Compound  Space group  Case  Theory  Result
(001) C6H4AgN5 surface  No. 2  from the bulk band edges  ML-DFT-HSE06  ionization potential 6.47 eV
Ni$_{6}$Mg$_{3}$Y$_{2}$La$_{4}$  I4mm  -  ML-DFT-r2SCAN  estimated band gap 0.00 eV
(101) MoKF$_{4}$ surface  P$\bar{1}$  from the bulk band edges  ML-DFT-HSE06  ionization potential 5.23 eV
BaSc2Te4  Pnma  -  ML-r²SCAN+rVV10  estimated band gap 0.68 eV
Ca3Ga2(SeO3)6  R-3c  at 300 K  ML-DFT-r2SCAN  isotopically pure lattice thermal conductivity 2.58 W/(m K)
cubic NaBr(100)/rhombohedral LaAlO$_{3}$(10$\bar{1}$1) heterostructure, fit 4  -  -  ML-r²SCAN+rVV10 with HSE06 band edges  valence offset (film less substrate) 0.53 eV
NiPd7Cu4  P-1  -  ML-DFT-r2SCAN  estimated band gap 0.00 eV
(40$\bar{3}$) Al$_{2}$Fe$_{4}$GeSi$_{2}$ surface  C2/m  -  ML-DFT-r2SCAN  adsorption energy of C by r2SCAN 2.17 eV